# Machine-learning estimates (not first-principles results)

Task: estimate the ML-r2SCAN+rVV10 result for a-Si₁₇.₃Al₁₂Hf₆O₆₄.₇ (remark: a learned potential made the glass).
Answer: density 3.70 g/cm³

Q: What does ML-r2SCAN+rVV10 give for amorphous gallium-arsenic-antimony-selenium (9 at.% Ga, 42 at.% As, 6 at.% Sb and 43 at.% Se) (remark: a learned potential made the glass)?
A: The density is 4.73 g/cm³.

Q: What does ML-r2SCAN+rVV10 give for amorphous gallium-germanium-tellurium (49 at.% Ga, 10 at.% Ge and 41 at.% Te) (remark: a learned potential made the glass)?
A: The density is 5.40 g/cm³.

Task: estimate the ML-r2SCAN meta-GGA result for amorphous Zr64Al15P21 (remark: a learned potential made the glass).
Answer: density 5.75 g/cm³

Q: What does ML-r2SCAN+rVV10 give for amorphous Al86Hf14 oxide (remark: a learned potential made the glass)?
A: The density is 4.35 g/cm³.

Task: estimate the ML-r2SCAN+rVV10 result for amorphous germanium-arsenic-selenium (16 at.% Ge, 23 at.% As and 61 at.% Se) (remark: a learned potential made the glass).
Answer: density 4.25 g/cm³

Q: What does ML-r2SCAN+rVV10 give for a-Zr₂₃.₄Nb₇.₁Al₁.₉O₆₇.₅ (remark: a learned potential made the glass)?
A: The density is 5.24 g/cm³.

Q: What does ML-r2SCAN+rVV10 give for amorphous germanium-silicon-tellurium-sulfur (33 at.% Ge, 23 at.% Si, 7 at.% Te and 37 at.% S) (remark: a learned potential made the glass)?
A: The density is 3.27 g/cm³.

Task: estimate the ML-r2SCAN+rVV10 result for a-B₂₄.₅Lu₂₀.₉O₂₇.₃N₂₇.₃ (remark: a learned potential made the glass).
Answer: density 6.35 g/cm³

Q: What does ML-r2SCAN+rVV10 give for amorphous germanium-phosphorus-selenium (11 at.% Ge, 11 at.% P and 78 at.% Se) (remark: a learned potential made the glass)?
A: The density is 4.04 g/cm³.

Task: estimate the ML-r2SCAN+rVV10 result for glassy Hf-Ge-Nb-O (cation ratio Hf:Ge:Nb = 75:16:9) (remark: a learned potential made the glass).
Answer: density 8.14 g/cm³

Task: estimate the ML-r2SCAN+rVV10 result for amorphous gallium-germanium-sulfur (23 at.% Ga, 48 at.% Ge and 29 at.% S) (remark: a learned potential made the glass).
Answer: density 4.46 g/cm³

Task: estimate the ML-r2SCAN+rVV10 result for amorphous germanium-arsenic-tellurium-selenium (20 at.% Ge, 4 at.% As, 29 at.% Te and 47 at.% Se) (remark: a learned potential made the glass).
Answer: density 4.67 g/cm³

Task: estimate the ML-r2SCAN+rVV10 result for amorphous In36As16Se48 (remark: a learned potential made the glass).
Answer: density 5.53 g/cm³

Q: What does ML-r2SCAN+rVV10 give for amorphous bismuth-silver-germanium-sulfur (15 at.% Bi, 14 at.% Ag, 29 at.% Ge and 42 at.% S) (remark: a learned potential made the glass)?
A: The density is 5.07 g/cm³.

Task: estimate the ML-r2SCAN+rVV10 result for amorphous Y43Si35Hf22 oxynitride with 55% N (remark: a learned potential made the glass).
Answer: density 5.63 g/cm³

Task: estimate the ML-r2SCAN+rVV10 result for amorphous Ge16Se48S36 (remark: a learned potential made the glass).
Answer: density 3.43 g/cm³

Q: What does ML-r2SCAN+rVV10 give for amorphous Ge5S68Te27 (remark: a learned potential made the glass)?
A: The density is 3.39 g/cm³.

Task: estimate the ML-r2SCAN meta-GGA result for iron-zirconium-copper amorphous alloy (62 at.% Fe, 25 at.% Zr and 13 at.% Cu) (remark: a learned potential made the glass).
Answer: density 7.44 g/cm³

Task: estimate the ML-r2SCAN+rVV10 result for amorphous Li56Fe36Mg8 oxynitride with 50% N (remark: a learned potential made the glass).
Answer: density 3.57 g/cm³

Q: What does ML-r2SCAN+rVV10 give for amorphous Sn51Si35Se14 oxide (remark: a learned potential made the glass)?
A: The density is 4.57 g/cm³.

Task: estimate the ML-r2SCAN meta-GGA result for tantalum-phosphorus amorphous alloy (81 at.% Ta and 19 at.% P) (remark: a learned potential made the glass).
Answer: density 14.76 g/cm³

Task: estimate the ML-r2SCAN+rVV10 result for amorphous In67Sn24Ta9 oxide (remark: a learned potential made the glass).
Answer: density 6.98 g/cm³

Task: estimate the ML-r2SCAN meta-GGA result for tungsten-nickel amorphous alloy (69 at.% W and 31 at.% Ni) (remark: a learned potential made the glass).
Answer: density 16.50 g/cm³

Task: estimate the ML-r2SCAN+rVV10 result for amorphous germanium-arsenic-tellurium-selenium (25 at.% Ge, 20 at.% As, 30 at.% Te and 25 at.% Se) (remark: a learned potential made the glass).
Answer: density 4.90 g/cm³

Task: estimate the ML-r2SCAN+rVV10 result for a-Sn₁₉.₁Zn₁₂.₄Ge₆O₆₂.₅ (remark: a learned potential made the glass).
Answer: density 6.02 g/cm³

Q: What does ML-r2SCAN+rVV10 give for amorphous germanium-tellurium-sulfur (40 at.% Ge, 15 at.% Te and 45 at.% S) (remark: a learned potential made the glass)?
A: The density is 3.78 g/cm³.

Task: estimate the ML-r2SCAN+rVV10 result for a-Zn₄₀.₄Al₇.₇O₅₁.₉ (remark: a learned potential made the glass).
Answer: density 5.05 g/cm³

Q: What does ML-r2SCAN meta-GGA give for amorphous Hf89Si11 (remark: a learned potential made the glass)?
A: The density is 13.16 g/cm³.

Task: estimate the ML-r2SCAN meta-GGA result for iron-boron-phosphorus amorphous alloy (69 at.% Fe, 22 at.% B and 9 at.% P) (remark: a learned potential made the glass).
Answer: density 7.02 g/cm³

Q: What does ML-r2SCAN+rVV10 give for a-P₁₄.₅Si₉.₃Ti₇.₁O₆₉.₁ (remark: a learned potential made the glass)?
A: The density is 2.68 g/cm³.

Q: What does ML-r2SCAN+rVV10 give for a-Si₁₂Ti₁₀.₂Ge₇.₄Ba₅.₆O₆₄.₈ (remark: a learned potential made the glass)?
A: The density is 3.62 g/cm³.